According to ML-r2SCAN+rVV10, amorphous Si20In5Se75 (remark: a learned potential made the glass) has a mean coordination number ⟨r⟩ of 2.5.